Estimated by a model fitted to DFT

3C-SiC [F-43m], nearest-neighbor pair of a Se atom occupying a C site and B substituting for C by ML-predicted HSE06 → neutral complex dissociation energy 2.53 eV